Machine-learning estimates, not calculations

surrogate HSE06 hybrid DFT run on wurtzite aluminum nitride, B_Al-Te_N associate (remark: shallow levels aren't counted) finished: double donor level (+2/+1) above Ev = 0.75 eV
ML-HSE06 hybrid DFT run on corundum (alumina), Mg_Al-W_Al associate (remark: shallow levels aren't counted) finished: double acceptor level (-1/-2) above Ev = 7.02 eV
estimated HSE06 hybrid DFT run on rutile germanium dioxide in P4_2/mnm, C_O-C_O associate (remark: shallow levels aren't counted) finished: transition level (+4/+3) above Ev = 1.13 eV
estimated HSE06 hybrid DFT run on 4H-silicon carbide in P6_3mc, Cl_Si-Ga_Si associate (remark: shallow levels aren't counted) finished: double donor level (+2/+1) above Ev = 1.25 eV